Machine-learning estimates, not calculations

Q: What does ML-predicted r2SCAN+rVV10 give for Fm-3m Th(111) on Fm-3m Pt(110)?
A: The work of separation is 5.6 J m⁻².

Task: estimate the ML-predicted r2SCAN+rVV10 result for an orthorhombic InBr(010)/defect chalcopyrite ZnIn$_{2}$Te$_{4}$(100) junction.
Answer: work of separation 0.29 J m⁻²

Task: estimate the ML-predicted r2SCAN+rVV10 result for an orthorhombic Ca$_{3}$SiO(100)/orthorhombic P(010) junction.
Answer: work of separation 1.17 J m⁻²

Q: What does ML-predicted r2SCAN+rVV10 give for a tetragonal LaOCl(001)/cubic CdF$_{2}$(110) junction?
A: The work of separation is 0.66 J m⁻².

Q: What does ML-predicted r2SCAN+rVV10 give for a L10 NbIr(100)/fcc Ag(111) junction?
A: The work of separation is 2.91 J m⁻².

Q: What does ML-predicted r2SCAN+rVV10 give for Fe(110) on SrMoO$_{4}$(001) (remark: this method failed a lab check: a work of adhesion's change between two substrates)?
A: The work of separation is 1.18 J m⁻².

Q: What does ML-predicted r2SCAN+rVV10 give for a cubic MgAg(110)/tetragonal Si$_{3}$Ge(112) [diamond structure (110)] junction (remark: this method failed a lab check: work of separation)?
A: The work of separation is 2.12 J m⁻².

Task: estimate the ML-predicted r2SCAN+rVV10 result for a monoclinic Ba$_{2}$ZnO$_{3}$(001)/cubic Si(100) junction.
Answer: work of separation 1.45 J m⁻²

Q: What does ML-predicted r2SCAN+rVV10 give for R-3m CaCN2(01-12) on F-43m BeSe(110)?
A: The work of separation is 1.39 J m⁻².

Q: What does ML-predicted r2SCAN+rVV10 give for a C15 ScNi$_{2}$(110)/tetragonal V$_{8}$N(100) junction?
A: The work of separation is 4.79 J m⁻².

Q: What does ML-predicted r2SCAN+rVV10 give for an orthorhombic V$_{6}$Si$_{5}$(010)/tetragonal InBi(102) junction?
A: The work of separation is 1.64 J m⁻².

Q: What does ML-predicted r2SCAN+rVV10 give for a cubic NdSe(100)/β-Lu$_{2}$Si$_{2}$O$_{7}$(110) junction (remark: this method failed a lab check: work of separation)?
A: The work of separation is 0.88 J m⁻².

Q: What does ML-predicted r2SCAN+rVV10 give for a hexagonal SrPd$_{5}$(10$\bar{1}$0)/β-BeO$_{2}$H$_{2}$(101) junction (remark: this method failed a lab check: work of separation)?
A: The work of separation is 0.63 J m⁻².

Task: estimate the ML-predicted r2SCAN+rVV10 result for a cubic FeNi$_{3}$(100)/cubic Rb$_{2}$SnCl$_{6}$(100) junction (remark: this method failed a lab check: work of separation).
Answer: work of separation 0.38 J m⁻²

Q: What does ML-predicted r2SCAN+rVV10 give for P63/mmc Ti2GaC(0001) on P63/mmc Ta2GaC(0001)?
A: The work of separation is 5.58 J m⁻².

Task: estimate the ML-predicted r2SCAN+rVV10 result for a fcc Ni(100)/TiO$_{2}$(100) [P4$_{2}$/mnm] junction (remark: this method failed a lab check: work of separation).
Answer: work of separation 1.4 J m⁻²

Q: What does ML-predicted r2SCAN+rVV10 give for Fd-3m HfMo2(100) on Pm-3n V3Si(100)?
A: The work of separation is 5.13 J m⁻².

Q: What does ML-predicted r2SCAN+rVV10 give for C2/m CoGe(110) on Fm-3m RbH(110) (remark: this method failed a lab check: work of separation)?
A: The work of separation is 0.95 J m⁻².

Task: estimate the ML-predicted r2SCAN+rVV10 result for a B2 ErMg(110)/cubic Ge(100) junction (remark: this method failed a lab check: work of separation).
Answer: work of separation 2.45 J m⁻²

Task: estimate the ML-predicted r2SCAN+rVV10 result for Y(0001) on Ti-ended Ti$_{3}$AlC$_{2}$(0001) (remark: this method has passed no lab check, and failed one on pairs that react).
Answer: work of separation 3.04 J m⁻²

Task: estimate the ML-predicted r2SCAN+rVV10 result for a bcc V(100)/fcc Pb(100) junction.
Answer: work of separation 2.11 J m⁻²

Task: estimate the ML-predicted r2SCAN+rVV10 result for Ta(110) on MgGa2O4(001) (spinel structure) (remark: this method failed a lab check: a work of adhesion's change between two substrates).
Answer: work of separation 1.78 J m⁻²

Q: What does ML-predicted r2SCAN+rVV10 give for a fluorite-type PtIn$_{2}$(111)/cubic ZnFe$_{2}$O$_{4}$(111) junction (remark: this method failed a lab check: work of separation)?
A: The work of separation is 1.25 J m⁻².

Task: estimate the ML-predicted r2SCAN+rVV10 result for Im-3m Ta(100) on Pnma CaSc2O4(100) (remark: this method failed a lab check: work of separation).
Answer: work of separation 1.58 J m⁻²